Surrogate-model predictions for real and hypothetical materials.

We ran ML-r²SCAN+rVV10 on PtS2 monolayer in contact with Td-MoTe2 and found that its rigid work of separation is 0.29 J/m2. When SnSe monolayer in contact with ZrSiSe is calculated with ML-r²SCAN+rVV10, the rigid work of separation is 0.38 J/m2.